Machine-learning estimates, not calculations

estimated HSE06 run on monoclinic HfO2, vacancy left by a missing Hf atom as a nearest neighbour of the Na-on-Hf substitution finished: binding energy with pair and constituents neutral = 1.56 eV
surrogate HSE06 run on C (Fd-3m), F interstitial with the N_i defect as its nearest neighbour finished: reaction energy gain for F_i(-1) + N_i(0) → F_i–N_i(-1) = 1.11 eV
ML-HSE06 run on Si-I, nearest-neighbour pair of interstitial Fe and Sn on the Si sublattice finished: binding energy with pair and constituents neutral = -0.01 eV
surrogate HSE06 run on 4H-SiC (P63mc, hexagonal), complex of vanadium replacing silicon and copper at an interstitial site finished: E_bind ((vanadium_Si–Cu_i)²⁺ formed from vanadium_Si⁺ + Cu_i⁺, positive if bound) = 0.22 eV
estimated HSE06 run on hexagonal GeO2, P on the Ge site paired with Zr at a Ge site finished: neutral binding energy = 0.38 eV
ML-estimated HSE06 run on hexagonal BN, Ca on B's site next to interstitial H finished: binding energy associated with Ca_B(-1) + H_i(+1) → Ca_B–H_i(0) = 3.63 eV
ML-predicted HSE06 run on wurtzite GaN (P63mc), first-neighbour pair formed by a single W atom replacing Ga and a vacancy on the N sublattice finished: fixed-charge binding energy for W_Ga(+2) + v_N(+1) → W_Ga–v_N(+3) = -0.38 eV
ML-estimated HSE06 run on In0.5Ga0.5As, with In and Ga in alternate (001) planes (the real alloy is mostly random), complex of a Mg_Ga substitution and a Cl_i interstitial finished: pair binding energy at total charge 0 = 0.75 eV
surrogate HSE06 run on anatase TiO2, Zr on Ti's site next to interstitial Fe finished: stabilization energy of the pair in Zr_Ti(0) + Fe_i(+2) → Zr_Ti–Fe_i(+2) = -0.01 eV
ML-estimated HSE06 run on HfZrO4 (Pc), complex of an extra, interstitial hydrogen atom and a potassium atom at an interstitial site, an ordered alloy finished: neutral-state association energy = 3.09 eV
ML-HSE06 run on bixbyite Y2O3, nearest-neighbor pair of a Na atom at an interstitial site and interstitial N finished: binding energy (positive if they attract) (N_i(0) + Na_i(+1) → N_i–Na_i(+1)) = 0.18 eV
ML-estimated HSE06 run on alpha-Al2O3 (R-3c), substitutional tin on the aluminum sublattice next to a fluorine interstitial finished: binding energy of the pair in charge state +2 = -0.3 eV
ML-estimated HSE06 run on 2H-MoS2 (P63/mmc), nearest-neighbour configuration of Nb at a site normally held by Mo and a single Li atom replacing Mo finished: neutral binding energy = 0.4 eV
ML-estimated HSE06 run on fluorite CaF2, nearest-neighbour configuration of Sc on the Ca sublattice and the N-on-F substitution finished: binding energy of the +1 complex = 0.53 eV
ML-HSE06 run on diamond-cubic Ge (Fd-3m), Sn atom occupying a Ge site next to a K interstitial finished: energy gain upon Sn_Ge(0) + K_i(+1) → Sn_Ge–K_i(+1) = 0.06 eV
ML-estimated HSE06 run on bixbyite In2O3, Na-on-In substitution next to Mo at a site normally held by In finished: binding energy (positive if they attract) (Mo_In(+2) + Na_In(-2) → Mo_In–Na_In(0)) = 1.81 eV